Estimated by a model fitted to DFT

{"compound": "BaZrO3(110) on an AgGaSe2(101) substrate", "method": "surrogate r2SCAN+rVV10", "ideal work of separation (W_sep) [J/m^2]": 0.8}
{"compound": "NbTe4(110) on a Nb(110) substrate", "method": "surrogate r2SCAN+rVV10", "ideal work of separation (W_sep) [J/m^2]": 2.4}